Estimates, from a fitted model

For each compound: ML-estimated band-gap energy [electron volts]; ML-estimated shear modulus [GPa]; ML-estimated energy of formation [eV per atom]
Ba2NiW0.92Mo0.08O6: 3.00 76 -2.61
SnVCsS5 (P-1): 1.38 11 -0.92
MoW7S16: 2.09 42 -0.91
SbIO: 2.27 15 -0.93
In0.75Y1.25Na0.3O2.92: 4.59 61 -3.04
NiCu2O3: 1.40 53 -0.94
Ce0.91La0.09O1.95: 3.19 79 -3.80
AlP(WO4)2: 2.13 65 -2.44